# Machine-learning estimates for possibly hypothetical materials (not simulated directly)

BaSnO₃–KTa₀.₂₅Sb₀.₇₅O₃ heterointerface, (001) orientation, at the in-plane lattice constant of SrTiO₃
functional: an ML model of a dielectric-dependent hybrid with spin–orbit coupling
remark: this method failed a lab check
VBO (first layer − the second layer): 0.1 eV

Na (110) on ZrN (110) (rock salt structure)
functional: ML-r2SCAN+rVV10
remark: this method failed a lab check
work of separation (WoS): 1.5 J/m2

Ag₂AuGe₂Si₃P₆ (I4̄2m)
functional: ML-r²SCAN
average electron effective mass: 0.3 mₑ

ML PdSe₂ supported on PdBi₂
functional: ML-r2SCAN+rVV10
work of adhesion W_adh for rigid separation: 0.4 J/m2

melt-quenched amorphous Se₄₀Ge₃₅Te₂₅
functional: ML-r2SCAN+rVV10
remark: a learned potential made the glass
elastic modulus: 20 GPa

ordered LuSe₀.₅S₀.₅ (R3̄m)
functional: ML-LDA
G-modulus: 51 GPa

SrPdBi₂ (Cmcm), (023) surface plane
functional: ML-r2SCAN+rVV10
surface energy: 0.6 J/m2

AmTiSbO₆ (P312)
functional: ML-r²SCAN
ion-clamped dielectric constant: 4.9